Ru₃Yb₂GeSi₄ (#115) / ML-r2SCAN meta-GGA / volume-specific absorption cross-section σ_abs/V of a small sphere in H₂O (400–700 nm) 19.6 μm²/μm³
In₂Zn₂ScYSe₆ (#2) / ML-r2SCAN+rVV10 shifted to the HSE06 gap / 589 nm birefringence 0.203